Surrogate-model predictions

{"formula": "monoclinic HfO2", "case": "I at a site normally held by O as a nearest neighbour of Zr occupying one Hf site", "xc": "surrogate HSE06", "remark": "shallow levels aren't counted", "+5/+3 thermodynamic level (from VBM) [eV]": 0.45}
{"formula": "silicon", "case": "fluorine on the silicon site next to an extra, interstitial silicon atom", "xc": "ML-predicted HSE06", "remark": "shallow levels aren't counted", "ε(0/-1) referenced to the valence band edge [eV]": 0.8}
{"formula": "cuprite Cu2O", "case": "In in interstitial configuration carrying total charge +1", "xc": "ML-estimated r2SCAN", "migration barrier [eV]": 0.44}
{"formula": "bixbyite In2O3", "case": "Be at an In site paired with a N_i interstitial", "xc": "surrogate HSE06", "charge-neutral pair binding energy [eV]": 2.48}
{"formula": "In0.5Ga0.5As, with In and Ga in alternate (001) planes (the real alloy is mostly random)", "case": "Be_In substitutional defect as a nearest neighbour of a single Nb atom replacing Ga", "xc": "estimated HSE06", "pair binding energy (Be_In(-1) + Nb_Ga(0) → Be_In–Nb_Ga(-1)) [eV]": 0.13}
{"formula": "bulk 2H-WS2", "case": "Se_S-Ni_i pair", "xc": "surrogate HSE06", "binding energy (positive if they attract) (Fermi level at the valence band's top) [eV]": -0.09}
{"formula": "rock-salt MgO", "case": "nearest-neighbor pair of Ge in place of one Mg atom and a Ge atom occupying a Mg site", "xc": "surrogate HSE06", "remark": "shallow levels aren't counted", "E(+4/+2) − E_VBM [eV]": 3.25}
{"formula": "beta-Ga2O3", "sg": "C2/m", "case": "nearest-neighbor pair of a gallium interstitial and yttrium at a gallium site", "xc": "estimated HSE06", "remark": "shallow levels aren't counted", "location of ε(+3/+1) above the valence band edge [eV]": 3.61}
{"formula": "beta-Si3N4", "case": "1NN complex of Na on the Si sublattice with B on the Si sublattice", "xc": "ML-HSE06", "remark": "shallow levels aren't counted", "-2/-3 transition level relative to the CBM (downward) [eV]": 3.15}
{"formula": "molybdenite (MoS2)", "sg": "P63/mmc", "case": "vacancy on the S sublattice adjacent to an extra Na atom between lattice sites", "xc": "surrogate HSE06", "energy released by the reaction v_S(0) + Na_i(+1) → v_S–Na_i(+1) [eV]": 0.32}
{"formula": "ZnTe", "sg": "F-43m", "case": "Br substituting for Te next to Be substituting for Zn", "xc": "ML-estimated HSE06", "remark": "shallow levels aren't counted", "+1/0 ionization level above the VBM [eV]": 2.18}
{"formula": "sapphire (Al2O3)", "case": "Cr_i defect directly beside Na at an interstitial site", "xc": "ML-predicted HSE06", "remark": "shallow levels aren't counted", "E_C − ε(0/-1) [eV]": 0.42}
{"formula": "C", "sg": "Fd-3m", "case": "Sr_C-Mn_i complex", "xc": "estimated HSE06", "binding energy associated with Sr_C(0) + Mn_i(+1) → Sr_C–Mn_i(+1) [eV]": 4.48}
{"formula": "cubic Sc2O3", "sg": "Ia-3", "case": "1NN complex of the Na-on-Sc substitution with Al occupying one Sc site", "xc": "estimated HSE06", "remark": "shallow levels aren't counted", "transition level above valence band (+1/0) [eV]": 0.58}
{"formula": "CaF2", "sg": "Fm-3m", "case": "1NN complex of the V_F defect with a single Cl interstitial", "xc": "estimated HSE06", "remark": "shallow levels aren't counted", "position of the -1/-2 level above the VBM [eV]": 9.21}
{"formula": "wurtzite GaN", "case": "Be_i defect and interstitial N side by side", "xc": "estimated HSE06", "fixed-charge binding energy (q = +2) [eV]": 1.01}
{"formula": "rhombohedral LaAlO3", "case": "complex of a single Ca atom replacing Al and the Co interstitial at nearest-neighbour separation", "xc": "surrogate HSE06", "binding energy (attraction positive) for Ca_Al(0) + Co_i(+3) → Ca_Al–Co_i(+3) [eV]": 0.52}
{"formula": "zinc-blende GaAs", "case": "nearest-neighbor pair of a Cr atom at an interstitial site and Ga at an As site", "xc": "ML-predicted HSE06", "fixed-charge binding energy (q = -1) [eV]": 1.21}
{"formula": "4H-SiC", "case": "Cl at a site normally held by C and F occupying one C site side by side", "xc": "ML-predicted HSE06", "neutral-state association energy [eV]": 1.91}
{"formula": "hexagonal La2O3", "case": "C occupying one O site and the Hf-on-La substitution on neighbouring sites", "xc": "ML-HSE06", "pair binding energy (C_O(+2) + Hf_La(+1) → C_O–Hf_La(+3)) [eV]": 0.83}
{"formula": "HfZrO4", "sg": "Pc", "case": "nearest-neighbour configuration of a single B atom replacing Hf and a vacancy left by a missing O atom, an ordered alloy", "xc": "estimated HSE06", "reaction energy gain for B_Hf(-1) + v_O(0) → B_Hf–v_O(-1) [eV]": 0.67}
{"formula": "tetragonal SrTiO3", "sg": "I4/mcm", "case": "Al_Ti substitution next to Lu on the Sr site", "xc": "surrogate HSE06", "pair binding energy for a Fermi level at the conduction band's bottom [eV]": -0.09}
{"formula": "monoclinic O₂Zr", "sg": "No. 14", "case": "complex formed by vanadium in an interstitial position and Ga replacing Zr", "xc": "surrogate HSE06", "remark": "shallow levels aren't counted", "transition level above valence band (-2/-3) [eV]": 5.2}
{"formula": "zinc-blende InP", "sg": "F-43m", "case": "Al atom occupying an In site paired with a B atom occupying an In site", "xc": "ML-estimated HSE06", "binding energy for E_F pinned at the conduction band's bottom [eV]": -0.11}
{"formula": "rutile SnO2", "case": "complex of substitutional Ba on the Sn sublattice and a F atom occupying an O site", "xc": "ML-HSE06", "remark": "shallow levels aren't counted", "+1/0 transition level relative to the CBM (downward) [eV]": 2.08}
{"formula": "2H-AlN", "case": "Mn on Al's site next to interstitial O", "xc": "ML-estimated HSE06", "remark": "shallow levels aren't counted", "thermodynamic charge transition level (+1/0) from the valence band [eV]": 1.12}
{"formula": "BN", "sg": "P63/mmc", "case": "interstitial Ge diffusion, hexagonal, charge -2", "xc": "surrogate HSE06", "rate-limiting migration barrier [eV]": 0.58}
{"formula": "quartz-type GeO2", "case": "Ba_Ge-V_O pair", "xc": "surrogate HSE06", "fixed-charge binding energy for Ba_Ge(-1) + v_O(+2) → Ba_Ge–v_O(+1) [eV]": 4.06}
{"formula": "bromellite (BeO)", "case": "complex of N on the O site and a missing Be atom", "xc": "surrogate HSE06", "binding energy of the +3 complex [eV]": 4.54}
{"formula": "zinc-blende ZnSe", "sg": "F-43m", "case": "C_i defect paired with the Ga_Zn substitutional defect at nearest-neighbour distance", "xc": "ML-estimated HSE06", "remark": "shallow levels aren't counted", "transition level for +3/+2 relative to the VBM [eV]": 0.05}
{"formula": "SiGe, ordered as zinc blende (the real alloy is random)", "case": "Pt in place of one Ge atom paired with a H atom at an interstitial site", "xc": "ML-estimated HSE06", "binding energy for Pt_Ge(0) + H_i(+1) → Pt_Ge–H_i(+1) [eV]": 0.77}
{"formula": "zinc-blende CdTe", "sg": "F-43m", "case": "Ga-on-Cd substitution directly beside one Sn atom in place of a host Cd atom", "xc": "estimated HSE06", "neutral-state association energy [eV]": 0.17}